Surrogate-model predictions

- hexagonal PtSb (101̄0) on a cubic Cu (111) substrate: surrogate r2SCAN+rVV10 work of separation 1.7 J/m²
- cubic SrHg (110) on an orthorhombic YGe₃ (010) substrate: surrogate r2SCAN+rVV10 work of separation 1.7 J/m²
- orthorhombic SnWO₄ (010) on a rhombohedral Ba₃As₂O₈ (0001) substrate: surrogate r2SCAN+rVV10 work of separation 0.5 J/m²
- rhombohedral NdAlO₃ (011̄2) on an orthorhombic ZrO₂ (100) substrate: surrogate r2SCAN+rVV10 work of separation 2.5 J/m²
- tetragonal In (001) on a cubic SrS (100) substrate: surrogate r2SCAN+rVV10 (remark: this method failed a lab check: work of separation) work of separation 0.5 J/m²
- orthorhombic ScSi (010) on a cubic CoAl (110) substrate: surrogate r2SCAN+rVV10 work of separation 2.8 J/m²
- cubic Al (110) on a tetragonal Cu₂CdGeSe₄ (001) substrate: surrogate r2SCAN+rVV10 (remark: this method failed a lab check: work of separation) work of separation 1 J/m²
- film of Ca (111) on MoN (101̄1): surrogate r2SCAN+rVV10 (remark: this method has passed no lab check, and failed one on pairs that react) work of separation 2.7 J/m²